Output of a DFT surrogate for possibly hypothetical materials (not simulated directly):

crystal & symmetry & system & theory & remark & result \\
\hline
monoclinic Cu3O8V3 & C2/m, no. 12 & v_O⁰, O-rich conditions & ML-r²SCAN & - & formation enthalpy 3.5 eV \\
rhombohedral AgGd2La3S8 & R-3c, no. 167 & (01-12) surface & ML-r²SCAN & - & IP 5.4 eV \\
HfSiO4–RuSc interface & - & - & ML-r²SCAN & a learned potential made the glass; this method failed a lab check & effective work function of the metal on the dielectric 3.8 eV \\
K3H5P4O14 & C2/c & - & ML-r²SCAN & - & shear modulus G 13 GPa \\
Al2O3–crystalline HfVN2 interface, interfacial oxygen 7 nm⁻² & - & - & ML-r²SCAN & a learned potential made the glass & ideal work of separation with unrelaxed surfaces 3.6 J/m^2 \\
chalcopyrite GeMgSb2 & - & - & ML-r²SCAN and r²SCAN+rVV10 & - & low-frequency dielectric constant 14 \\
interface of Ge with Si1−xGex (x = 0.9375), (001) orientation, at the in-plane lattice constant of GaP0.9375Sb0.0625 & - & - & ML-HSE06 + spin-orbit coupling & this method failed a lab check & Ev(Ge) - Ev(Si0.0625Ge0.9375) 0.1 eV \\
C16H12CdBr2N4S2 & C2/c & - & ML-r²SCAN+rVV10 & - & compression modulus 15 GPa \\
La2CdS4 & Pnma & interstitial S, in the growth that favours it most & ML-r²SCAN with HSE06 band edges & further charges may be stable & midgap formation energy 0.7 eV \\
hexagonal AlC2GeV4 & P-6m2, no. 187 & - & ML-r²SCAN & - & free-carrier plasma frequency 3.7 eV \\
monoclinic Ca2CrO12Re2 & P2_1, no. 4 & - & ML-r²SCAN & without LO-TO splitting & ω_max(Γ) 1041 1/cm \\
crystalline Nb3TaN4 on amorphous HfO2 & - & - & ML-r²SCAN & a learned potential made the glass; this method failed a lab check & effective work function of the metal on the dielectric 4.0 eV \\